{"formula": "Cu2SnSbP", "sg": "#139", "xc": "ML-r²SCAN", "electrical resistivity at 300 K [uOhm cm]": 17.1}
{"formula": "Li2GaH8Cl2F11", "sg": "#65", "xc": "ML-HSE", "optical dielectric constant": 1.98}
{"formula": "HfTi2Al3B12", "sg": "#191", "case": "(0001) slab", "xc": "ML-r²SCAN", "E_vac − E_F [eV]": 4.66}
{"formula": "TmMoO4F", "sg": "P21/c", "case": "(10-2) surface, from the bulk band edges", "xc": "ML-r²SCAN", "remark": "4f levels left out", "IP [eV]": 8.44}
{"formula": "amorphous aluminum niobium silicon oxynitride (Al0.61Nb0.23Si0.16O0.191N1.08)", "xc": "ML-r²SCAN", "remark": "a learned potential made the glass", "static dielectric constant": 14.3}
{"formula": "SrAgCd", "sg": "#63", "case": "(010) slab", "xc": "ML-r²SCAN", "E_vac − E_F [eV]": 2.43}
{"formula": "ZnSeO3·H2O", "sg": "#19", "xc": "ML-r²SCAN", "K_0 [GPa]": 38.7}
{"formula": "Sm3Au3In4", "sg": "#220", "case": "point defect V_Au^0, Au-rich regime", "xc": "ML-r²SCAN+rVV10", "defect formation enthalpy ΔH_f [eV]": 1.60}